Surrogate-model predictions

2H-MoS2, first-neighbour pair formed by a vacancy left by a missing Mo atom and Al substituting for Mo | surrogate HSE06 (remark: shallow levels aren't counted) | transition level above valence band (-1/-2) 0.48 eV
Al2O3, interstitial Nb carrying total charge +2, corundum | ML-estimated r2SCAN | kinetic barrier to long-range diffusion 3.1 eV
wurtzite ZnO, B on Zn's site next to interstitial H | ML-estimated HSE06 | binding energy for all-neutral constituents 0.08 eV
GeO2 in P42/mnm, interstitial iron diffusion, rutile, charge +1 | estimated r2SCAN | rate-limiting migration barrier 0.33 eV